Machine-learning estimates, not calculations

Crystal; Functional; Remark; Work of separation W_sep [J m-2]
hexagonal Ti₂InN (101̄0) on rutile-type RuO₂ (100); surrogate r2SCAN+rVV10; -; 2.71
tetragonal CoPt (100) on tetragonal Zr₅Te₄ (110); surrogate r2SCAN+rVV10; -; 2.52
cubic Ca₃SnO (110) on cubic SrTiO₃ (110); surrogate r2SCAN+rVV10; -; 1.04
FeB-type TiB (001) on orthorhombic Ba₂In₂O₅ (100); surrogate r2SCAN+rVV10; this method failed a lab check: work of separation; 5.28
cubic V₃Si (110) on L12 TmIn₃ (100); surrogate r2SCAN+rVV10; -; 3.34
P63/mmc NiSb(10-11) on R-3m Y2C(10-14); surrogate r2SCAN+rVV10; -; 2.82
P63/mmc Nb2GaC(0001) on I4/mmm TiGa3(001); surrogate r2SCAN+rVV10; -; 4.41
tetragonal CrO₂ (100) on hexagonal Li₃As (101̄1); surrogate r2SCAN+rVV10; this method failed a lab check: work of separation; 1.63
orthorhombic Sr₃Sn₂O₇ (100) on cubic ZnGa₂O₄ (100); surrogate r2SCAN+rVV10; -; 1.7
Fm-3m NbN(100) on Fm-3m Cs2SnCl6(100); surrogate r2SCAN+rVV10; this method failed a lab check: work of separation; 0.36
cubic BAs (111)B on cubic CaF₂ (111); surrogate r2SCAN+rVV10; -; 0.83
RuAl (110) bonded to WO₂ (100); surrogate r2SCAN+rVV10; this method has passed no lab check, and failed one on pairs that react; 2.3
rhombohedral PtTe (0001) on tetragonal ThOS (001); surrogate r2SCAN+rVV10; this method failed a lab check: work of separation; 0.35
Pm-3m YAg(110) on Cmcm InPO4(011); surrogate r2SCAN+rVV10; this method failed a lab check: work of separation; 2.51
NaCl-type NdTe (100) on trigonal CaCd₂Sb₂ (101̄1); surrogate r2SCAN+rVV10; this method failed a lab check: work of separation; 0.81
antiperovskite Ti₃AlC (100) on tetragonal Sr₂ZnN₂ (001); surrogate r2SCAN+rVV10; this method failed a lab check: work of separation; 1.8